Within ML-r²SCAN, AuPt2Mg6 (P-3m1, trigonal) (remark: without LO-TO splitting) is found to have a highest phonon wavenumber at q = 0 (without LO–TO splitting) of 289 1/cm.

V4Ba9Sb2O24 (Cm, monoclinic) was studied in ML-r²SCAN (remark: without LO-TO splitting), where its highest phonon wavenumber at q = 0 (without LO–TO splitting) equals 894 1/cm.

Within ML-r2SCAN+U+rVV10, SnMn2F8 (C2/m, monoclinic) (remark: without LO-TO splitting) is found to have a highest phonon wavenumber at q = 0 (without LO–TO splitting) of 596 1/cm.

Within ML-r²SCAN, HgBeTe2 (Pna21) (remark: without LO-TO splitting) is found to have a highest phonon wavenumber at q = 0 (without LO–TO splitting) of 449 1/cm.

L10 PtV was studied in ML-r²SCAN (remark: without LO-TO splitting), where its highest phonon wavenumber at q = 0 (without LO–TO splitting) equals 225 1/cm.

Al2SrAs2O7 (R32, rhombohedral) was studied in ML-r²SCAN (remark: without LO-TO splitting), where its highest phonon wavenumber at q = 0 (without LO–TO splitting) equals 1020 1/cm.

Sn11GeSe24 (P-3m1, trigonal) was studied in ML-r²SCAN (remark: without LO-TO splitting), where its highest phonon wavenumber at q = 0 (without LO–TO splitting) equals 252 1/cm.

sodium indate (R-3m, rhombohedral) was studied in ML-r²SCAN (remark: without LO-TO splitting), where its highest phonon wavenumber at q = 0 (without LO–TO splitting) equals 509 1/cm.